A fitted model's guesses for known or invented materials.

crystal  space group  system  functional  remark  result
RhSbSe  P213  O on Se's site, in the growth that favours it most  ML-r²SCAN with HSE06 band edges  further charges may be stable  midgap formation energy 1.36 eV
CsCuZnHfS₄  #40  F-for-S substitution  an ML model of the study of a defect (r²SCAN+rVV10, against HSE06's band edges)  further charges may be stable  defect formation enthalpy at mid-gap EF under the growth conditions most favourable to the defect 1.70 eV
CdZn₃Se₄  #115  Zn interstitial, in the growth that favours it most  ML-r²SCAN+rVV10 with HSE06 band edges  further charges may be stable  midgap formation energy 1.43 eV
CoScTe  #216  Br-for-Te substitution  an ML model of the study of a defect (r²SCAN, against HSE06's band edges)  further charges may be stable  defect formation enthalpy at mid-gap EF under the growth conditions most favourable to the defect 1.84 eV